Estimates only: a machine-learned model predicted what each named method would give, and no value below is a calculation or measurement. Some random noise has been added.

With surrogate r²SCAN, the interfacial dopant segregation energy for Te at a site normally held by Si at an interface site in the RhSn/Si(111) stack (remark: an idealized interface) is -1.85 eV.
Note that the surrogate r²SCAN segregation energy (energy change on moving the dopant from inside the semiconductor to its most stable interface site) for the Ti₃Cu₄ (relaxed from COD 1525233)/Ge(001) interface with an extra Pt atom between lattice sites (remark: an idealized interface) is -3.0 eV.
For the segregation energy (final minus initial energy as the dopant leaves the semiconductor interior for the best interface site) for As occupying one Si site at the interface between Rh₂Si and Si(110) (remark: an idealized interface), the surrogate r²SCAN value is about -0.66 eV.
Property: best-site segregation energy (interface minus semiconductor interior); system: In substituting for Si at the SiGe(001) face beneath a layer of a-Hf₀.₉Si₀.₁O₁.₄₅N₀.₃₆ (remark: an idealized interface; a learned potential made the glass); surrogate r²SCAN value: 0.0 eV.
Density functional theory with surrogate r²SCAN puts the bulk-to-interface segregation energy for substitutional Al on the Si site at the interface of Hf₂Ni on Si(001) (remark: an idealized interface) at -1.2 eV.
Surrogate r²SCAN | As on a host lattice site at the Si(111) face beneath a layer of NbNi₃ (remark: an idealized interface) | segregation energy per dopant atom | -0.7 eV
For the segregation energy (best interface site versus semiconductor bulk, negative values favour pile-up) of an interface between PtGe (MnP type) and Si(001) containing the Na_i defect (remark: an idealized interface), surrogate r²SCAN yields about -1.1 eV.
This section concerns the Co_i defect sitting between the PtSn (relaxed from COD 1539840) film and the Si(110) surface (remark: an idealized interface), whose segregation energy (negative when the best interface site is more stable than a site inside the semiconductor) in surrogate r²SCAN is -2.23 eV.
The value we adopt for the surrogate r²SCAN segregation energy (dopant energy at the best interface site minus that inside the semiconductor) of the Ta/SiGe(001) interface with a substitutional Se atom (remark: an idealized interface) is -2.5 eV.
Modelling Hf at an interstitial site sitting between the NiP (relaxed from COD 1537574) film and the Si(110) surface (remark: an idealized interface) with surrogate r²SCAN, one finds that the segregation energy (final minus initial energy as the dopant leaves the semiconductor interior for the best interface site) is -3.4 eV.
Note that the surrogate r²SCAN minimum segregation energy (interface minus semiconductor interior, at the most favourable site) for interstitial Cu at the Si(110) face beneath a layer of Ti (remark: an idealized interface) is -1.7 eV.
Note that the surrogate r²SCAN segregation energy (negative when the best interface site is more stable than a site inside the semiconductor) for one Cu atom in an interstitial position sitting between the Pd (fcc) film and the SiGe(001) surface (remark: an idealized interface) is -1.7 eV.
According to surrogate r²SCAN, the interface segregation energy (referenced to the dopant inside the semiconductor, negative if the best interface site attracts it) for one Ge atom in place of a host Si atom at the interface of Ti₅Sn₃ on Si(111) (remark: an idealized interface) equals 0.1 eV.
